Neural-network predictions for materials that may not exist.

Q: What does ML-r2SCAN+rVV10 give for a-C66O34 (density 2.627 g/cm³) (remark: a learned potential made the glass)?
A: The E is 278 GPa.

Q: What does ML-r2SCAN+rVV10 give for a-(ZrO2)0.568(SrO)0.249(La2O3)0.095(Nb2O5)0.089 (remark: a learned potential made the glass)?
A: The E is 94 GPa.

Q: What does ML-r2SCAN+rVV10 give for a-(Ga2O3)0.378(ZnO)0.425(In2O3)0.197 (remark: a learned potential made the glass)?
A: The E is 105 GPa.

Q: What does ML-r2SCAN+rVV10 give for a-Na0.63Hf0.37O0.463N0.395 (remark: a learned potential made the glass)?
A: The E is 66 GPa.

Task: estimate the ML-r2SCAN+rVV10 result for amorphous Ge24Ga16Se60 (remark: a learned potential made the glass).
Answer: E 26.3 GPa

Task: estimate the ML-r2SCAN+rVV10 result for a-(Bi2O3)0.852(TeO2)0.148 (remark: a learned potential made the glass).
Answer: E 39.5 GPa

Q: What does ML-r2SCAN+rVV10 give for a-Ge27As24Se49 (remark: a learned potential made the glass)?
A: The E is 21.4 GPa.

Q: What does ML-r2SCAN+rVV10 give for a-P10Se90 (at.%) (remark: a learned potential made the glass)?
A: The E is 12.2 GPa.

Task: estimate the ML-r2SCAN+rVV10 result for a-In6As63Te31 (remark: a learned potential made the glass).
Answer: E 24.6 GPa

Q: What does ML-r2SCAN+rVV10 give for amorphous Ba62Se38 (remark: a learned potential made the glass)?
A: The E is 25.6 GPa.

Task: estimate the ML-r2SCAN+rVV10 result for a-Sc84N9O7 (density 2.374 g/cm³) (remark: a learned potential made the glass).
Answer: E 78 GPa

Q: What does ML-r²SCAN give for amorphous Al84Zr5P11 alloy (remark: a learned potential made the glass; the modulus is about 15% above a fully relaxed glass's)?
A: The E is 92 GPa.